Task: estimate the ML model of a dielectric-dependent hybrid+SOC result for SrZr0.25Hf0.75O3/KNbO3 on KTaO3(001) (remark: this method failed a lab check).
Answer: hole barrier from the first layer into the second -0.41 eV

Task: estimate the ML-r²SCAN+U and HSE06 result for double perovskite Sr2CrSbO6 in C2/m.
Answer: electronic permittivity 4.08

Q: What does ML-r²SCAN+rVV10 give for ZrPtGe(001) deposited on MgGeO3(11-1) (remark: this method failed a lab check)?
A: The work of separation is 1.54 J/m².

Task: estimate the ML model of the study of a defect (r²SCAN, against HSE06's band edges) result for interstitial Br in Ag3Cu3P2S8 in P1 (remark: further charges may be stable).
Answer: defect's formation energy in mid-gap, under the growth that favours it 2.47 eV